Estimates, from a fitted model

compound | ML-estimated bulk modulus [GPa]
IrPt0.3Co0.7 = 286
Mo0.89Re0.11 = 280
Ti0.99F0.01N0.961 = 305
NiGd2O4 = 149
Zr2SnC0.9O0.1 = 149
P5N6 = 82
Ta8N0.9O0.1 = 226
PtMnDy2O6 [P2_1/c] = 180
Ir4CdCe = 210
FeCuMoAs6Ru4 = 166
Al0.23In0.02B0.75P0.15N0.85 = 181
Nb0.85Mo0.15 = 180
ReCaNaH10 = 28.6
Mg4NaP12 = 45.1
KCs2Br3 = 14.7
GeAuS4 = 17.1
Al0.2LaNi4.8 = 138
HSrAsO4 = 63
Ge2Os = 193
TaAl0.8807Be0.0464 = 181
YBi0.2Sb0.8 = 60
Ta0.14W0.86B = 351
Be3Ge6Bi2O18 = 95
NBr4P4O6Cl = 14.4
Co2O3 = 236
SnBeF4 = 21.2
Si0.96Au0.04 = 94
Hg4LaP12 = 54
Ba4AlAsO8 = 85
GeMo6O8 = 163
Fe2.14Ge0.86O4 = 157
Tl3SbO4 = 23.4